## TiAl₂SnSbTe₉ (space group P3m1)
ML-r2SCAN+rVV10 results
crystal density: 5.6 g/cm3

## intermetallic NdPd₄Cu (space group Cmmm)
ML-r²SCAN results
crystal density: 10 g/cm3

## BeCd₂As₆S₁₂ (space group Ama2)
ML-r2SCAN+D4 results
crystal density: 3.5 g/cm3

## CaPbFeNbO₆ (space group R3)
ML-r2SCAN+U results
crystal density: 6.6 g/cm3

## Ca6NAs2Se3 (space group C2/m)
ML-r2SCAN+rVV10 results
crystal density: 3.6 g/cm3

## intermetallic Ti₂Cu₅Mo₅Cd₆ (space group Amm2)
ML-r²SCAN results
crystal density: 9.0 g/cm3

## AlCa₅Ge₉O₂₄ (space group P1)
ML-r²SCAN results
crystal density: 4.4 g/cm3

## scandium aluminum antimonide ScAl₃Sb₄ (space group Pmn2₁)
ML-HSE06+D3 results
crystal density: 4.4 g/cm3

## yttrium magnesium hafnium arsenide Y₁₁Mg₄Hf₅As₂₀ (space group I4/m)
ML-r²SCAN results
crystal density: 6.3 g/cm3

## Al10Zn15Se12O18 (space group R3)
ML-HSE results
crystal density: 4.4 g/cm3

## intermetallic Sc₃Zn₈Pd (space group R3m)
ML-r²SCAN results
crystal density: 6.7 g/cm3

## chromium nickel germanide CrNi₁₄Ge (space group Pmmm)
ML-r²SCAN results
crystal density: 9.1 g/cm3